Values estimated by a neural network for real and hypothetical materials (not simulated directly).

Compound & Symmetry & Functional & low-frequency dielectric constant \\
\hline
iron trifluoride & #148 & ML-r²SCAN+U+rVV10 and HSE06 & 7.3 \\
Sr3Sc4O9 & R3 & ML-r²SCAN & 29.6 \\
magnesium scandium thallium selenide Mg$_3$Sc$_6$Tl$_2$Se$_{15}$ & #15 & ML-r²SCAN and r²SCAN+rVV10 & 22.4 \\
diantimony pentoxide & #15 & ML-r²SCAN and r²SCAN+rVV10 & 12.6 \\
zinc barium tin sulfide ZnBaSnS$_4$ & #51 & ML-r²SCAN and r²SCAN+rVV10 & 10.4 \\
strontium yttrium titanium nitride SrYTi$_4$N$_7$ & #186 & ML-r²SCAN & 77 \\
C$_{12}$H$_8$B$_2$Br$_2$O$_2$ & #14 & ML-r²SCAN and r²SCAN+rVV10 & 3.87 \\
Mg$_2$SiAg$_2$Sn$_3$S$_4$O$_{24}$ & #2 & ML-r²SCAN+U and HSE06 & 8.4 \\
Mg2Sn2As3P & C2 & ML-r²SCAN and r²SCAN+rVV10 & 11.7 \\
zinc platinum oxide ZnPt$_2$O$_3$ & #119 & ML-r²SCAN and r²SCAN+rVV10 & 11.5 \\
RbNa$_{14}$Y$_7$GaF$_{38}$ & #63 & ML-r²SCAN and HSE06 & 7.9 \\
Ag$_2$CdSiTeS$_3$ & #8 & ML-r²SCANh & 9.6 \\